Neural-network predictions for possibly hypothetical materials.

compound & symmetry & system & functional & remark & result \\
\hline
Mg in Cu at 850 K & - & - & ML-r²SCAN & - & Gibbs energy of GB segregation -0.44 eV \\
Y$_{4}$Ge$_{3}$ & I$\bar{4}$3d & (332) slab & ML-r²SCAN & - & work function 3.16 eV \\
cubic sodium bromide (100) on an orthorhombic FeAl$_{3}$Si$_{2}$(110) substrate & - & - & ML-r2SCAN+rVV10 & this method failed a lab check & ideal work of separation (W$_{sep}$) 0.36 J m⁻² \\
Co$_{2}$WAl & Fm$\bar{3}$m & - & ML-r²SCAN & - & ρ(300 K) 42.5 μΩ·cm \\
Cs$_{2}$MnBr$_{4}$Cl$_{2}$ & I4/mmm & - & ML-r2SCAN+U+rVV10 & - & formation energy from the elements -1.47 eV per atom \\
Zn4V2O9 & C2/c & - & ML-HSE06 & - & static ε$_{r}$ 12.5 \\
Pb$_{3}$Co/amorphous silica interface & - & - & ML-r²SCAN & a learned potential made the glass & unrelaxed work of separation 0.04 J m⁻² \\
Li3Sm3W2O12 & Ia-3d & - & ML-r²SCAN & - & bulk modulus K 139 GPa \\
V$_{5}$RhPt$_{4}$ & P4/mmm & - & ML-r²SCAN & - & bulk modulus K 223 GPa \\
TbPd2Sn & Fm-3m & (331) surface & ML-r²SCAN & - & work function 3.68 eV \\
Rh$_{2}$Pt$_{8}$Ag & C2/m & - & ML-r²SCAN & - & G 79 GPa \\
lanthanum gallate/SrHf$_{0.25}$Ge$_{0.75}$O$_{3}$ heterojunction on SrTiO$_{3}$(001) & - & - & an ML model of a dielectric-dependent hybrid + spin-orbit coupling & this method failed a lab check & VBO (LaGaO$_{3}$ − SrHf$_{0.25}$Ge$_{0.75}$O$_{3}$) -0.03 eV \\
Ti5Ru6In & Immm & (011) surface & ML-r²SCAN & - & surface energy 2.73 J m⁻² \\
ZrV & P4/nmm & - & ML-r²SCAN & - & estimated VBM–CBM gap 0.00 eV \\
a-Zr$_{0.6}$Hf$_{0.4}$O$_{2}$ & - & - & ML-r2SCAN+rVV10 & a learned potential made the glass & formation energy per atom -3.69 eV per atom \\
nickel monophosphide in contact with gallium nitride (000$\bar{1}$) & - & - & ML-r2SCAN with HSE06 band edges & this method failed a lab check & Schottky barrier Φ$_{n}$ 0.32 eV \\
Rh$_{2}$Al$_{3}$O$_{6}$N & Cmce & - & ML-r²SCAN & - & average LTC at room temperature excluding isotope scattering, from r2SCAN Boltzmann transport calculations 43 W/(m·K) \\
CaCuN & P4$_{2}$/mmc & - & ML-r2SCAN+rVV10 & - & bulk modulus K 103 GPa \\
BaTb2Te4 & Pnma & (011) surface & ML-r2SCAN+rVV10 & - & surface energy 0.65 J m⁻² \\
CrP2 on CdTe(110) & - & - & ML-r2SCAN with HSE06 band edges & this method failed a lab check & Schottky barrier Φ$_{n}$ 0.31 eV \\
Ba2CdSb2 & Ibam & Sb vacancy & ML-r2SCAN+rVV10 with HSE06 band edges & further charges may be stable & (0/+) defect level above the top of the valence band 0.80 eV \\
a-Ti$_{0.46}$Si$_{0.42}$Y$_{0.12}$O$_{x}$N$_{y}$ (N/(N+O) = 0.19) & - & - & ML-r²SCAN & a learned potential made the glass & static dielectric constant 14.8 \\
BL K$_{3}$Te$_{4}$ & - & - & ML-r2SCAN+rVV10 & this method failed a lab check & work of adhesion (W$_{ad}$) 0.293 J m⁻² \\
a-Ti$_{0.44}$Zr$_{0.28}$Mg$_{0.28}$O$_{1.72}$ & - & - & ML-r²SCAN & a learned potential made the glass & static dielectric constant 22.4 \\
a-Bi$_{9}$Mg$_{10}$Sb$_{16}$Te$_{65}$ & - & - & ML-r2SCAN+rVV10 & a learned potential made the glass & modulus of elasticity 22.7 GPa \\
Cs$_{10}$Zn$_{2}$Ni$_{3}$O$_{20}$ & Pnma & - & ML-r2SCAN+U & - & hole mass 23.6 m₀ \\
LiBaLa(PO4)2 & C2 & - & ML-r2SCAN+U & - & G 39.4 GPa \\
SrPdCl$_{6}$ & R$\bar{3}$m & (0001) slab & ML-r2SCAN+rVV10 & - & surface energy 0.14 J m⁻² \\
LiAtO$_{2}$H$_{2}$ & Cmcm & - & ML-r²SCAN & without LO-TO splitting & highest optical phonon frequency at Γ 3569 cm⁻¹ \\
silicon diselenide (SiSe$_{2}$) & P2$_{1}$/c & bromine-for-selenium substitution & ML-r2SCAN+rVV10 with HSE06 band edges & further charges may be stable & (0/+) defect level above the top of the valence band 1.87 eV \\
orthorhombic Li$_{2}$PdO$_{2}$(001)/cubic strontium selenide (100) heterojunction & - & - & ML-r2SCAN+rVV10 with HSE06 band edges & - & VBO (Li$_{2}$PdO$_{2}$ − SrSe) -0.70 eV \\
monoclinic Tl3Sc2US6 & C2/m & - & ML-HSE06 & - & estimated VBM–CBM gap 1.08 eV \\